| formula | symmetry | functional | average electron effective mass [m0] |
|---|---|---|---|
| Ni2Y2O5 | P6_322 | ML-r2SCAN+U | 4.1 |
| Ag4LiNaK2Br8 | P-1 | ML-r2SCAN+rVV10 | 0.36 |
| LaBaKSiO5 | P2_1/c | ML-r2SCAN+U | 1.06 |
| BeSb3Br9F8 | P2_1 | ML-r2SCAN+D4, without spin-orbit coupling | 0.88 |
| YbTiBa2O6 | P-1 | ML-r²SCAN | 10.7 |
| ZnNaAsO4 | Pnma | ML-r²SCAN | 0.38 |
| La2PH2I | P-3m1 | ML-r²SCAN | 0.50 |
| Ru2AgNa9SO8 | I4/mmm | ML-r²SCAN | 4.7 |
| TiCu3O4 | P2_1/c | ML-r2SCAN+U | 4.2 |
| ZrSc2ZnO6 | R3 | ML-r²SCAN | 2.01 |
| Sb10H10Br2N2S2Mg | C2/c | ML-r2SCAN+rVV10 | 0.50 |
| InSc2KS4 | P2/m | ML-r²SCAN | 0.91 |
| SnOHBr | Pbam | ML-r2SCAN+rVV10 | 0.58 |
| (N2K5)2(C6O4Cl2) | R-3 | ML-r2SCAN+rVV10 | 1.11 |
| Ta3Li4Na2K3Se12 | C2 | ML-r2SCAN+rVV10 | 2.01 |
| GdOI | P4/nmm | ML-r2SCAN+rVV10 | 6.7 |
| C10H10O4 | P2_1/c | ML-r2SCAN+rVV10 | 4.1 |
| IrAgF6 | C2/m | ML-r²SCAN | 11.2 |
| Ba7Hf(BO3)6 | R-3 | ML-r²SCAN | 1.00 |
| C14H21BrO3 | P21 | ML-r2SCAN+rVV10 | 8.3 |
| PtLi2Se2 | Immm | ML-r2SCAN+rVV10 | 0.43 |
| NbCrAsO6 | P-6m2 | ML-r2SCAN+U | 1.23 |
| V7Ti3Rb14Br21Cl29 | Cmmm | ML-r2SCAN+U+rVV10 | 11.1 |
| Ba7At3CN5 | P-1 | ML-r2SCAN+rVV10 | 0.83 |